Estimates from a network trained on simulations for materials that may not exist:

1. Ca2Y2Si2Se in I4/mmm: ML-r2SCAN E_f -1.07 eV atom⁻¹
2. a-W28Si7Se65: ML-r2SCAN (remark: a learned potential made the glass) dielectric constant κ (static) 11.2